Within ML-DFT-r2SCAN, Rh7Bi17Sn8 (Fm-3m, #225) is found to have a net spin moment of 0.00 μB/atom.

NpH3CPS5 (P-1) was studied in ML-r2SCAN+rVV10, where its C12 equals 10 GPa.

Within ML-DFT-r2SCAN, FeSiRhIr (Pmmm) is found to have a D(E_F) of 0.39 per eV per atom.

Within ML-DD-RSH-CAM, interstitial F in RbY3F10 (Fm-3m) (remark: further charges may be stable) is found to have a donor ionization energy (+/0) of 8.5 eV.